Neural-network predictions for real and hypothetical materials:

## Se in Ni at 800 K
ML-DFT-r2SCAN results
GB segregation free energy: -0.88 eV

## a-Sn0.05Se0.81S0.14
ML-r2SCAN+rVV10 results
remark: a learned potential made the glass
ΔE_f: 0.05 eV/atom

## Ru (0001) in contact with Ga2O3 (100) (β-gallia structure)
ML-r2SCAN+rVV10 with HSE06 band edges results
electron barrier height: 0.56 eV

## β-Al0.25In0.25Ga1.5O3/β-(In0.25Ga0.75)2O3 heterojunction on a (010) β-In0.25Ga1.75O3 substrate
an ML model of a dielectric-dependent hybrid + SOC results
remark: this method failed a lab check
CBO (β-In0.5Ga1.5O3 − β-Al0.25In0.25Ga1.5O3): -0.43 eV